The numbers that follow are not calculations or measurements: all are machine-learned estimates of what the specified method would give. Some random noise has been added.

When an interface holding 0.29 ML of Si between CoAl(110) and WSi-ended W5Si3(110) (W5Si3 structure) (remark: this method has passed no lab check, and failed one on pairs that react) is treated with ML-estimated r2SCAN+rVV10, the film-substrate work of separation (including relaxation, with the impurity remaining on the surface where it is more stable) is 3.1 J/m2.
Density functional theory with ML-estimated HSE06 puts the interstitial binding energy (relative to the existing neutral cluster and a distant neutral interstitial, positive if bound) for a vacant site bordered by four Te in substitutional positions in Ge (Fd-3m) after capturing the Pd_i defect at 1.02 eV.
For a system consisting of WSi-ended W5Si3(110) (W5Si3 structure) coated with CoAl(110), with 4.5 atoms of Cl per square nanometre at the boundary (remark: this method has passed no lab check, and failed one on pairs that react), the ML-estimated r2SCAN+rVV10 relaxed separation work (lower of the values for leaving the impurity on the film or on the substrate) is about 0.72 J/m2.
Q: What is the ML-estimated r2SCAN segregation energy (best interface site versus semiconductor bulk, negative values favour pile-up) for an interface between Re2P and Si(001) containing the vanadium interstitial (remark: an idealized interface)? A: about -2.13 eV.
In ML-estimated HSE06, the binding energy (drop in energy from two distant neutral defects to one neutral pair) associated with a pair of adjacent defects in α-Al2O3 comprising Mo at an interstitial site and Se on the O sublattice is 0.3 eV.
Based on ML-estimated r2SCAN, the best-site segregation energy for a single C atom replacing Ge at the interface between amorphous La2O3 and Ge(001) (remark: an idealized interface; a learned potential made the glass) is estimated at -1.1 eV.
For a system consisting of the 1NN complex of a substitutional S atom with substitutional Br in silicon, the ML-estimated HSE06 binding energy (energy released when two neutral defects form a neutral pair) is about 2.62 eV.
Here the binding energy for the Re_Ge substitutional defect and the H_i defect on neighbouring sites in SiGe, ordered as zinc blende (the real alloy is random) (remark: all defects neutral) is given by ML-estimated HSE06 as about 2.1 eV.
The short answer is that the ML-estimated r2SCAN interfacial segregation energy (energy at the preferred interface site, taking the semiconductor interior as zero) for interstitial Cl at the Ti2Pd3/Si(001) interface (remark: an idealized interface) is -2.1 eV.
We report the ML-estimated r2SCAN relaxed film-substrate work of separation for the Ba(110)/anti-CdI2-type Ta2C(01-11) stack with 2.9 B atoms per square nanometre between the layers (remark: not checked against measurements) as about 2.2 J/m².
Checked the ML-estimated r2SCAN+rVV10 relaxed work of separation (cost per unit area of detaching the film, with the impurity on the more favourable face) for an overlayer of Co(0001) on Al-ended Ti2AlC(0001) (211 MAX structure) with 6.9 C atoms per square nanometre at the buried interface (remark: this method has passed no lab check, and failed one on pairs that react) and got about 2.89 J/m².
